Estimates, from a fitted model

For each compound: ML-estimated thermal conductivity [W/(m K)]; ML-estimated elastic modulus [gigapascals]; ML-estimated modulus of compression [GPa]; ML-estimated formation enthalpy [eV per atom]
CeAg8O6 0.94 53 89 -0.84
molybdenum zirconium bromide Mo0.2Zr0.8Br3.23 0.78 19 12.0 -1.47
Ag0.3Cu0.68In0.8Ni0.2Te2 1.03 45 39.3 -0.29
CuSmNb4O12 1.48 180 159 -2.84
I2O7 5.6 58 28.2 -0.14
Ca2MgBr2O2 2.63 75 52 -2.87
copper iodide CuI2 1.48 23 17.6 -0.23
chromium manganese oxide CrMnO2 6.5 150 142 -2.01
potassium titanium selenide K2TiSe3 0.98 29 21.4 -1.39
Zn3C2F8 1.58 58 48.2 -2.12
cesium yttrium selenide CsYSe2 (R-3m, #166) 1.83 58 38.8 -2.02
ZnCuPdO4 4.44 130 146 -0.96
K3FI4 (Pnma, #62) 0.67 15 13.3 -1.56
Yb2Lu2Tb2Si6O21 4.21 190 153 -3.54
iron sulfide Fe2S3 5.1 100 62 -0.54
hafnium rhodium antimonide HfRhSb 9.6 180 146 -1.03
In0.53B0.47N 15.0 240 183 -0.42
sodium yttrium lutetium fluoride Na2YLuF8 3.42 90 76 -4.00
BeGeAs2 37.1 130 78 -0.21
Sc0.47Yb1.53Si2O7 3.87 190 156 -3.50
YLaTbNaS5 1.02 77 61 -2.24
potassium magnesium fluoride K5Mg2F9 3.13 59 43.8 -3.37
Na2HfTeO6 (R3, #146) 3.45 200 133 -2.32
zirconium iron antimonide ZrFeSb 9.2 160 118 -0.59
CuBiSBr2 0.73 39 34.3 -0.55
Sn0.7Si0.3FeSb 4.42 130 93 -0.09
Y2SrS4 2.23 80 68 -2.44
Cu0.4125Na0.1375Ag0.4InTe2 1.12 38 33.6 -0.36
V3O 12.3 240 220 -1.10
gallium aluminum hydride Ga0.5Al0.5H3 5.3 49 22.3 0.10
RbYb2Ag3Te5 0.53 39 35.2 -0.92
Ca4B2H4SeO12 1.58 80 66 -2.34